Estimates, from a fitted model

Columns: ML-estimated maximum zone-centre phonon frequency [cm⁻¹]; ML-estimated isotropic shear modulus [GPa]; ML-estimated volume per atom [Å^3]; ML-estimated Young's modulus [gigapascals]
ErSrO3 = 640 61 14.88 152
Na0.06Ti0.94O2 = 862 69 11.47 188
K3Sr2Ga3Te8 = 221 11.6 34.5 28.8
K4GeH5F13 = 1727 8.9 13.17 22.6
Cu2Rh3S2 = 405 48.6 14.52 128
P2LaPt2 = 383 60 17.45 162
Ba2STeO6 = 1108 23.1 17.12 59